Estimates, from a fitted model

Each compound, then its ML-estimated highest optical mode frequency [cm⁻¹]
V4InCuS8, 427
Sn3GeO4 (R3m), 608
Mg11C2N10, 1906
Sr1.8Ca0.2Mn0.74Ni0.25S0.9O6, 1132
YRh3B4O12, 1282
Ga5Ti2LiO12, 862
Mg0.39Fe2.61O4 (Fd-3m, #227), 684
ErNbO4 (I41/amd), 841